Estimates, from a fitted model

# ML-estimated formation enthalpy [eV/atom]; ML-estimated volume per atom [Å³ per atom]; ML-estimated total thermal conductivity [W/m·K]; ML-estimated Debye temperature [kelvin]
I₃Al₁₁ -0.22 24 22.9 280
Tl₂RbF₇ -2.12 16.2 1.19 210
In₀.₅₂Pb₀.₄₈ (#194) -0.03 28 27.0 99
Mg₁.₂Cr₁.₈O₄ -2.69 10.3 10.0 650
V₂Zn₄LaO₁₀Br -2.31 13.8 1.74 360
PdS1.152Se0.768 -0.27 19.8 18.9 230
rhombohedral PrOF -4.15 15.1 5.1 390
CeSi₃ -0.54 18.3 18.0 410
Mg₂Zr -0.08 22 22.2 350
CeTl2AgBr6 -1.36 33 0.370 120
MgH₆SeO₇ -1.32 9.5 1.57 420
NaN -0.09 14.6 8.9 390
Pb₃NiCl₁₄ -0.78 28 0.67 140
SnLi₃ -0.40 18.0 19.2 340
Cu₄Nb₂O₉ -1.76 11.9 2.71 380